All values below are estimates from a machine-learned model of what the named method would give, not calculations or measurements. Some random noise has been added.

Applied to the Ti-Ag pair (Ti_In–Ag_i) in ZB InP, ML-hybrid DFT (HSE06) gives the complex binding energy (neutral pair from neutral constituents, > 0 is attractive) as 0.44 eV.
Density functional theory with ML-DFT (r2SCAN) puts the dopant segregation energy (positive if the dopant prefers the semiconductor interior to every interface site) for an extra chlorine atom between lattice sites at the interface of Si(100) with an overlayer of Os (hcp) (remark: an idealized interface) at -3.1 eV.
The table lists the ML-r2SCAN+rVV10 relaxed work of separation for Mo(110)/Co-terminated FeSi-structured CoSi(111) with a sheet density of 5.0e14 oxygen atoms per cm² between film and substrate (remark: this method has passed no lab check, and failed one on pairs that react) as about 2.6 J/m^2.
The table lists the ML-hybrid DFT (HSE06) binding energy (positive if they attract) (between neutral defects) for the (Hf_i–C_Si) defect complex in diamond cubic silicon as 0.7 eV.
For reference, the ML-hybrid DFT (HSE06) complex binding energy (neutral pair from neutral constituents, > 0 is attractive) for a complex of a Si dopant on an As site and interstitial Hf in cubic GaAs is 2.1 eV.
The table lists the ML-DFT (r2SCAN) segregation energy (final minus initial energy as the dopant leaves the semiconductor interior for the best interface site) for the Mg (hcp)/Si(110) heterointerface hosting the Te_Si substitutional defect (remark: an idealized interface) as about -2.05 eV.
Next is interstitial Na next to interstitial Pt in 2H-MoS2 (P63/mmc), where ML-hybrid DFT (HSE06) puts the association energy (neutral defects, > 0 is attractive) at 0.6 eV.
Turning to the hydrogen interstitial at the interface of ScGe on Si(110) (remark: an idealized interface), the ML-DFT (r2SCAN) bulk-to-interface transfer energy (dopant energy at the best interface site minus that in the semiconductor) amounts to about -1.3 eV.
For the binding energy (positive if they attract) (between neutral defects) of a defect pair of vanadium at the silicon position and interstitial sulfur in zinc-blende SiGe (an ordered alloy), ML-hybrid DFT (HSE06) yields 2.1 eV.
For the association energy for neutral pair from neutral constituents (> 0 is attractive) for a defect pair of an Al substitutional and an In substitutional (Al(Ge)–In(Ge)) in diamond-cubic Ge, the ML-hybrid DFT (HSE06) value is about 0.2 eV.
For a film of CuPd(110) on delafossite-structured PtCoO₂(112̄0) with chlorine at 5.2 atoms per nm² at the interface (remark: not checked against measurements), the ML-DFT (r2SCAN) work of adhesion (energy per area to part the interface into relaxed surfaces, leaving the impurity where the energy is lower) is about 0.74 J/m^2.
Going by ML-hybrid DFT (HSE06), the complex binding energy (neutral defects, energy cost of separating the pair) for Br on C's site next to interstitial H in 4H-SiC (P63mc) should be 1.5 eV.
For a system consisting of one aluminum atom in an interstitial position at the junction of V and SiGe(110) (remark: an idealized interface), the ML-DFT (r2SCAN) solute segregation energy (energy with the dopant at its preferred interface site less that with it in the semiconductor) is about -2.9 eV.
